Rough figures, taken from calculations and perturbed at random

m-ZrO2, Sc_Zr substitution next to Si replacing a Zr atom
functional: approximate HSE06
remark: the host may rearrange around Sc_Zr–Si_Zr(+1); the host may rearrange around Sc_Zr–Si_Zr(+2)
transition level above valence band (+2/+1): 0.33 eV